Learned estimates of DFT results for known or invented materials (not simulated directly).

ThZr2 (P6/mmm), (20-21) surface; ML-RPBE; work function φ: 3.31 eV
Cu9 F24 Ge4 Sc2 (0001) surface (#147); ML-r2SCAN+D4; work function φ: 4.83 eV